Approximate values from a learned model for known or invented materials (not first-principles results):

Calculations on Sc3Sb5O12 (space group R3m) with ML-r2SCAN+U, with HSE06's ε∞ yield a static dielectric constant ε<sub>0</sub> of 18.
Calculations on C<sub>11</sub>H<sub>14</sub>O<sub>5</sub> (space group Cm) with ML-r2SCAN+rVV10 yield a predicted E<sub>gap</sub> of 4.0 eV.
With ML-r2SCAN+rVV10 with HSE06 band edges, we obtain for Fd-3m Si(111) on F-43m BeS(111)B, fit 2 a VBO (film − the substrate) of 2.1 eV.
With ML-r2SCAN+U, we obtain for Rb2LiPO4 (space group Cmc21) an enthalpy of formation of -2.5 eV atom⁻¹.
With ML-r2SCAN, we obtain for La<sub>7</sub>Rh<sub>4</sub>Pt (space group Cm) an enthalpy of formation of -0.8 eV atom⁻¹.
With ML-r2SCAN+rVV10, we obtain for CeP<sub>2</sub>O<sub>6</sub>F<sub>2</sub> (space group P-3m1) a bulk modulus B of 43 GPa.
Calculations on a monoclinic Ni<sub>3</sub>Sn<sub>4</sub> (001) contact on monoclinic AlGa<sub>3</sub>N<sub>4</sub> (010) [wurtzite (11-20)] with ML-r2SCAN+rVV10 with HSE06 band edges (remark: this method failed a lab check) yield a Schottky barrier to the conduction band of 1.5 eV.
Calculations on Ge<sub>2</sub>WO<sub>7</sub> (space group P2<sub>1</sub>/c) with ML-r2SCAN yield a G-modulus of 50 GPa.
Calculations on interstitial H in GeP (space group C2/m) with an ML model of the study of a defect (r2SCAN+rVV10, against HSE06's band edges) (remark: further charges may be stable) yield a ΔE<sub>f</sub> of the defect at midgap under optimal growth conditions for its formation of 1.5 eV.
Calculations on the junction between potassium tantalate and BaHf<sub>0.75</sub>Sn<sub>0.25</sub>O<sub>3</sub>, strained to SrTiO<sub>3</sub> (001) with an ML model of a dielectric-dependent hybrid + SOC (remark: this method failed a lab check) yield a VBO (first layer − the second layer) of 0.0 eV.
With ML-r2SCAN+rVV10, we obtain for amorphous Si49Al46Y5 oxide (remark: a learned potential made the glass) a tensile modulus of 92 GPa.
With ML-r2SCAN+rVV10, we obtain for the (210) surface of LiNO3 (space group P4332) a surface energy of 0.3 J m⁻².
With ML-r2SCAN, we obtain for Ca<sub>3</sub>Y<sub>2</sub>Al<sub>6</sub>Zn<sub>20</sub>B<sub>4</sub> (space group I4/mmm) an ω<sub>p</sub> of 3.4 eV.
Calculations on a hexagonal Nb<sub>5</sub>N<sub>6</sub> (10-12) contact on cubic beryllium sulfide (110) with ML-r2SCAN+rVV10 with HSE06 band edges (remark: this method failed a lab check) yield a Schottky barrier to the conduction band of 1.5 eV.
With ML-r2SCAN+rVV10, we obtain for a zircon-type zirconium silicate (110)/cubic lanthanum (111) stack (remark: this method failed a lab check) a work of separation W<sub>sep</sub> of 1.9 J m⁻².
With ML-r2SCAN+U, we obtain for Lu<sub>2</sub>Co(SeO<sub>4</sub>)<sub>2</sub>(CrO<sub>3</sub>)<sub>2</sub> (space group C2) a CBM effective mass of 5 m_0.